A fitted model's guesses for materials that may not exist (not calculations):

ML-r2SCAN meta-GGA run on a-Zr0.58Te0.32Ta0.1O2.05 (remark: a learned potential made the glass) finished: static relative permittivity εr = 20
ML-r2SCAN meta-GGA run on MgSc4HfN6 in C2/m, (31-4) surface, from the bulk band edges finished: ionization energy = 3.9 eV
ML-r2SCAN meta-GGA run on Ca1 Cl1 O2 Sb1 in Cmcm, orthorhombic, neutral missing oxygen atom, O-rich finished: E_f = 4.3 eV
an ML model of a dielectric-dependent hybrid+SOC run on BiYO3–BaHf0.75Sn0.25O3 heterointerface, coherently strained to (001)-oriented BiSc0.25In0.75O3 (remark: this method failed a lab check) finished: ΔEv (BiYO3 relative to BaHf0.75Sn0.25O3) = 1.4 eV
ML-r2SCAN meta-GGA run on a-Si0.65Sc0.35O1.825 (remark: a learned potential made the glass) finished: formation energy per atom = -3.1 eV/atom
ML-r2SCAN meta-GGA run on P2SiO5 in P-62m finished: heat of formation = -2.1 eV/atom
ML-HSE06 hybrid DFT run on PbBiRh2O5F in P42/m finished: predicted band gap = 1.6 eV
ML-r²SCAN+rVV10 with HSE06 band edges run on P42/mnm MgH2(100) on P-3c1 Mg4Ta2O9(0001) finished: ΔEv (MgH2 relative to Mg4Ta2O9) = -0.1 eV
ML-r²SCANh run on Mo3Au2N in P4132 finished: predicted band gap = 0.0 eV
ML-r2SCAN meta-GGA run on Bi2 Ga2 La1 in I4/mmm, tetragonal finished: predicted band gap = 0.0 eV
ML-r2SCAN meta-GGA run on Ga8 Mg1 Y2 in P4/mmm, tetragonal finished: room-temperature resistivity = 23 μΩ cm
ML-r²SCAN+rVV10 with HSE06 band edges run on ordered K0.5Na0.5GaBiSb3 in Pmn21, orthorhombic, missing antimony atom, in the growth that favours it most (remark: further charges may be stable) finished: midgap formation energy = 1.3 eV